# Surrogate-model predictions (not first-principles results)

## cubic CrSc27Ge26 in Pm-3m
ML-DFT-r2SCAN results
ΔHf: -0.78 eV/atom

## tetragonal Hf4NbN5 in I4/mmm
ML-DFT-r2SCAN results
shear modulus G: 163 GPa